Estimates, from a fitted model

# ML-estimated ΔH_f [eV per atom]; ML-estimated thermal conductivity [W/(m K)]
HfSiPt2: -1.0 9.7
SnF: -1.7 22.0
CuSi3: -0.01 10.9
Nd6Li2WO13: -3.3 1.60
LuTiO3: -3.5 3.34
tellurium disulfide: 0.00 1.79
tetragonal Ba3O4 (P42/mbc): -2.6 1.32
Cs4CdBr6: -1.9 0.391
SbNb: -0.38 9.7
samarium oxyfluoride: -4.2 4.87
SrH2SeO5: -1.6 1.40
Ba21Bi40: -0.78 6.0
Cu3O: -0.35 2.63
LaB2: -0.55 30.1
Nd(CO)2: -1.9 4.31
CaCd: -0.35 69